According to ML-HSE06, Rb₂CuCl₇ (I4/mmm) has a predicted electronic band gap of 1.6 eV. According to ML-GW (G0W0 from r2SCAN), CsSn (I4₁/acd) has a predicted electronic band gap of 1.6 eV. At the ML-HSE06 level, Ti₇ReN₁₆ (P6̄m2) shows a predicted electronic band gap of 0.0 eV. At the ML-HSE06 level, Ba₂CrSbO₆ (P2₁/c) shows a predicted electronic band gap of 3.2 eV. At the ML-HSE06 level, RhRu₂O₆ (P6̄2m) shows a predicted electronic band gap of 0.0 eV. According to ML-HSE06, GaScInTe₃ (Pnma) has a predicted electronic band gap of 0.2 eV. At the ML-HSEsol level, BaY₂Te₄ (Cmcm) shows a predicted electronic band gap of 1.1 eV. According to ML-HSE06+D3, magnesium iodide (MgI₂) (Cc) has a predicted electronic band gap of 4.4 eV. According to ML-HSE06, C₂H₃O₃SPb (P1) has a predicted electronic band gap of 4.4 eV. According to ML-HSE06, Ca2ScFe2GaO8 (Pmc21) has a predicted electronic band gap of 3.5 eV. According to ML-HSE06, LaTeSbO6 (P-1) has a predicted electronic band gap of 4.3 eV. At the ML-HSE06 level, SmAlSF₄ (Pm) (remark: 4f levels left out) shows a predicted electronic band gap of 4.0 eV. At the ML-DD-RSH-CAM with spin-orbit coupling level, Ba2MgSi2O7 (P-421m) shows a predicted electronic band gap of 8.5 eV. At the ML-HSE06 level, RuTe₆I₃ (R3̄c) shows a predicted electronic band gap of 1.0 eV. At the ML-HSE06 level, TlAg16Ga7Al8S32 (I-4) shows a predicted electronic band gap of 2.2 eV. At the ML-HSE06 level, CeAg₃O₈ (R3̄m) shows a predicted electronic band gap of 0.0 eV.